# Output of a DFT surrogate (not first-principles results)

When the Bi-Pd-Pt compound BiPd2Pt3 [P6/mmm] is calculated with ML-r2SCAN, the C13 is 145 GPa.

When Cs1 Ge1 S2 [I4/mcm] is calculated with ML-r2SCAN, the C13 is 6 GPa.

When Fe1 In1 O6 Sb2 [P312] is calculated with ML-r2SCAN+U and HSE06, the C13 is 39 GPa.

When tin antimonide (SnSb3) [R-3m] is calculated with ML-r2SCAN, the C13 is 25 GPa.

We ran ML-r2SCAN on the Mg-Au-Zr compound MgAuZr [P6_3mc] and found that its C13 is 67 GPa.

We ran ML-r2SCAN on the Nb-Pt-Al compound NbPt9Al2 [P4/mmm] and found that its C13 is 203 GPa.

When titanium iron arsenide (TiFeAs2) [P4/nmm] is calculated with ML-r2SCAN, the C13 is 75 GPa.

We ran ML-r2SCAN on Pt2NiIn [P4/mmm] and found that its C13 is 166 GPa.

We ran ML-r2SCAN+rVV10 on C4H7ClINS2 [Cc] and found that its C13 is 8 GPa.

When the Ca-Pd-In compound Ca2Pd2In [C2/c] is calculated with ML-r2SCAN, the C13 is 47 GPa.

When magnesium chromium oxide (MgCr4O7) [P2_1/c] is calculated with ML-r2SCAN, the C13 is 126 GPa.

We ran ML-r2SCAN on Ir1 O6 Sr1 Te1 [P312] and found that its C13 is 56 GPa.